Surrogate-model predictions

We ran estimated r²SCAN+rVV10 on the Mo5Ge3(110) (I4/mcm)/Rh(111) (Fm-3m) interface and found that its work of separation is 4.5 J/m².
We ran estimated r²SCAN+rVV10 on the Ru2B3(10-12) (P63/mmc)/ScAlN2(010) (Pmc21) [wurtzite (10-10)] interface (remark: this method failed a lab check: work of separation) and found that its work of separation is 3.1 J/m².
We ran estimated r²SCAN+rVV10 on the PbO(100) (Pbcm)/CuBSe2(110) (I-42d) interface and found that its work of separation is 0.3 J/m².
When the Tm2O2S(01-11) (P-3m1)/Nb2O5(100) (C2/c) interface is calculated with estimated r²SCAN+rVV10, the work of separation is 1.1 J/m².